Estimates for ideal, clean interfaces

compound & theory & remark & work of separation W$_{sep}$ [J m⁻²] \\
\hline
InS(010) deposited on Ag$_2$BaSnS$_4$(010) & ML-estimated r2SCAN+rVV10 & - & 0.46 \\
TiTe$_2$(0001) deposited on MgGeP$_2$(110) & ML-estimated r2SCAN+rVV10 & this method failed a lab check: work of separation & 0.26 \\
Al(110) deposited on CaCl$_2$(100) & ML-estimated r2SCAN+rVV10 & this method failed a lab check: work of separation & 0.25 \\
CuRhO$_2$(01$\bar{1}$2) deposited on Ge$_4$As$_2$Te$_7$(0001) & ML-estimated r2SCAN+rVV10 & - & 0.93 \\